Estimated by a model fitted to DFT

Crystal & Symmetry & System & Theory & Remark & Result \\
\hline
monoclinic HfO2 & P21/c & first-neighbour pair formed by interstitial N and one Lu atom in place of a host Hf atom & estimated HSE06 & shallow levels aren't counted & 0/-1 thermodynamic level (from VBM) 2.83 eV \\
wurtzite ZnO & P63mc & nearest-neighbour pair of S occupying one O site and the C_O substitutional defect & estimated HSE06 & - & binding energy (positive if they attract) (C_O(-1) + S_O(0) → C_O–S_O(-1)) 0.24 eV \\
ZnSe & F-43m & Sn(Zn) diffusing via V(Zn) with charge -2, zinc-blende & surrogate HSE06 & - & migration barrier 1.65 eV \\
InGaZnO4 & P2/m & Ge atom occupying a Zn site beside F in place of one O atom, an ordered alloy & estimated HSE06 & - & binding energy (positive if they attract) (F_O(+1) + Ge_Zn(+2) → F_O–Ge_Zn(+3)) -0.99 eV \\
4H-SiC & - & K at a site normally held by Si as a nearest neighbour of the P_Si substitutional defect & ML-HSE06 & shallow levels aren't counted & ε(+2/+1) − E_V 0.31 eV \\
zinc-blende InP & F-43m & O substituting for P beside Cl on the P site & surrogate HSE06 & - & binding energy (positive if they attract) (Fermi level at mid-gap) -0.24 eV \\
HfZrO4 & Pc & Mn atom occupying a Hf site next to a Zn_Hf substitution, an ordered alloy & estimated HSE06 & shallow levels aren't counted & (+3/+2) level measured from the valence band maximum 0.43 eV \\
diamond & - & first-neighbour pair formed by interstitial Co and the Na-on-C substitution & ML-HSE06 & - & stabilization energy of the pair in Na_C(0) + Co_i(+1) → Na_C–Co_i(+1) 2.93 eV \\
β-Ga2O3 & C2/m & Ti_Ga substitutional defect adjacent to Ba on the Ga sublattice & ML-predicted HSE06 & shallow levels aren't counted & +1/0 level, VBM-referenced 0.93 eV \\
Al2O3 & - & mobile interstitial Ta in charge state +1, corundum & surrogate r2SCAN & - & migration barrier 2.79 eV \\
low quartz (SiO2) & - & Te on O's site next to Y on Si's site & surrogate HSE06 & - & binding energy when E_F lies at the valence band's top 4.49 eV \\
monoclinic ZrO2 & - & W_Zr-Cu_i complex & surrogate HSE06 & shallow levels aren't counted & +1/0 level relative to the VBM 4.45 eV \\
diamond cubic Si & Fd-3m & zinc in place of one silicon atom beside a palladium atom occupying a silicon site & estimated HSE06 & shallow levels aren't counted & transition level above valence band (0/-1) 0.93 eV \\
wurtzite GaN & - & F_N-Mo_Ga pair & ML-predicted HSE06 & - & binding energy of the 0 complex 0.95 eV \\
zinc-blende ZnS & - & As in interstitial configuration in the +3 charge state & ML-predicted HSE06 & - & long-range migration barrier 1.22 eV \\
bulk 2H-WSe2 & - & C_W-Cl_Se complex & surrogate HSE06 & - & binding energy, neutral complex from neutral partners 1.62 eV \\